ML-r2SCAN gives Co₈AlSi₄ (P6₃/mmc) a shear modulus of 95 GPa.
ML-r2SCAN predicts that ScAgAlSn (Pmmm) has a plasma frequency of 5.33 eV.
ML-r2SCAN predicts that Nd₃FeAlPo₇ (102) (P2₁2₁2₁) (from the bulk band edges) (remark: 4f levels left out) has an ionization potential of 4.69 eV.
ML-r²SCAN with hybrid band edges predicts that the amorphous Si₀.₈Ta₀.₂O₂.₁/InP heterojunction (remark: a learned potential made the glass; this method failed a lab check) has an electron barrier of 3.31 eV.
ML-r2SCAN predicts that a-Fe–Mn–B (74 at.% Fe, 7 at.% Mn and 19 at.% B) (remark: a learned potential made the glass) has a formation energy of 0.06 eV/atom.
ML-r²SCAN+rVV10 gives NaTlAs₄O₁₂ (C2/m) an electron effective mass of 0.40 m_e.
ML-r²SCAN+rVV10 with HSE06 band edges gives the interface between Rh (111) and ZrO₂ (−111) (baddeleyite structure) an electron barrier of 2.03 eV.
ML-r2SCAN gives the neutral v_V defect in Sc₂V₃C₄ (I4/m) (μ_V at the V-rich limit) a formation energy of 4.71 eV.
ML-HSE06 + spin-orbit coupling predicts that the junction between Zn₀.₅₆₂₅Cd₀.₄₃₇₅Se and In₀.₁₂₅Ga₀.₈₇₅Sb grown on Zn₀.₃₇₅Cd₀.₆₂₅Se(001) (remark: this method failed a lab check) has a hole barrier from the first layer into the second of -1.66 eV.
ML-r²SCAN+U and HSE06 predicts that Rb₄FeCrO₈ (F-43m) has a static dielectric constant of 6.9.
ML-HSE06 predicts that CaTb₂Se₄ (101) (P2/m) (from the bulk band edges) (remark: 4f levels left out) has an ionization potential of 5.85 eV.
ML-r2SCAN predicts that Hf₂Ti₈Ga₇Ag₃ (Cmcm) has a bulk modulus of 122 GPa.